Output of a DFT surrogate for materials that may not exist (not calculations).

We ran ML-r2SCAN+rVV10 with HSE06 band edges on a Sb-on-Ge substitution in Ba2GeS4 in Ama2 (remark: further charges may be stable) and found that its transition level above valence band (+1/0) is 2.21 eV.
When ZnCa2K6Ge6O18 in C2/m is calculated with ML-r2SCAN (remark: without LO-TO splitting), the top optical phonon is 876 cm-1.
When tetragonal CoGa3(001) grown on orthorhombic BaMgF4(010) is calculated with ML-r2SCAN+rVV10 (remark: this method failed a lab check), the work of separation is 0.46 J/m².
When SnHfCo2O6 in Ibca is calculated with ML-HSE06, the electronic permittivity is 4.15.
We ran ML-r2SCAN+U on Cr3PrSr4K4O16 in P1 and found that its shear modulus is 23.7 GPa.
We ran ML-r2SCAN+U+rVV10 on PdFeCl6 in I4_1/acd and found that its mean electron mass is 1.99 m_e.
When PaIn2Hg2I6 in C2/m is calculated with ML-r2SCAN+rVV10, the energy of formation is -0.66 eV/atom.
We ran ML-r2SCAN on NbNdLa2O7 in Cm and found that its electronic permittivity by r2SCAN is 4.47.
When the Tl–K antisite pair in TlKBr4 in I4mm (charge: 0) is calculated with ML-r2SCAN+rVV10, the energy to exchange two nearby atoms is 1.30 eV.
We ran ML-r2SCAN+rVV10 on the (01-1) surface of P4O7S in P-1 and found that its ionization energy is 6.96 eV.
When Ti4Pb2O9F2 in C2/m is calculated with ML-HSE06, the electronic permittivity is 5.02.
We ran ML-r2SCAN and HSE06 on NpRh2F7 in C2/c and found that its static permittivity is 8.8.